Estimated by a model fitted to DFT

Task: estimate the ML-r2SCAN result for migration of the Se$_{O}$–Va$_{O}$ pair in rutile TiO$_{2}$ (doubly positive).
Answer: migration barrier 1.84 eV

Q: What does ML-HSE06 give for Pt migration by the interstitial mechanism in LaAlO3 [R-3c] (rhombohedral, charge +1)?
A: The migration barrier is 1.92 eV.

Q: What does ML-predicted HSE06 give for the vacancy-Ca pair (Va$_{Zr}$–Ca$_{Zr}$) in monoclinic ZrO$_{2}$ [#14]?
A: The E$_{b}$ (Ca$_{Zr}^{0}$ + Va$_{Zr}^{0}$ -> (Ca$_{Zr}$-Va$_{Zr}$)$^{0}$, isolated defects minus complex) is 1.23 eV.

Q: What does ML-estimated HSE06 give for the vacancy-Cd pair (Va$_{Hf}$–Cd$_{Hf}$) in monoclinic HfO$_{2}$ (remark: shallow levels aren't counted)?
A: The trap level E$_{t}$ − E$_{v}$ (−1/−2) is 1.55 eV.